PbGe3O8 [P-42_1m] was studied in ML-r2SCAN, where its energy of formation equals -1.55 eV/atom.
The (101) surface of Lu2Ba3O6 [I4/mmm] (from the bulk band edges) was studied in ML-r2SCAN, where its ionization energy equals 4.09 eV.
Within ML-r²SCAN+rVV10, Ba2NI [R-3m] (300 K) is found to have an isotopically pure lattice thermal conductivity of 1.65 W/(m K).
VTaGe2 [P4/mmm] was studied in ML-r2SCAN, where its plasma frequency equals 4.25 eV.